Estimated by a model fitted to DFT

## CsPbF3(110) (Pm-3m) covered by Ta2GaC(0001) (P6_3/mmc)
ML-r²SCAN+rVV10 results
remark: this method failed a lab check: work of separation
work of interfacial separation: 1.44 J/m^2

## TiS3(001) (P2_1/m) covered by CaF2(111) (Fm-3m)
ML-r²SCAN+rVV10 results
work of interfacial separation: 0.31 J/m^2

## Fm-3m Co2MnGe(100) on Pmc21 InGaN2(100) [wurtzite (11-20)]
ML-r²SCAN+rVV10 results
remark: this method failed a lab check: work of separation
work of interfacial separation: 3.09 J/m^2

## Si(110) (Fd-3m) covered by CuAu3(100) (Pm-3m)
ML-r²SCAN+rVV10 results
remark: this method failed a lab check: work of separation
work of interfacial separation: 2.75 J/m^2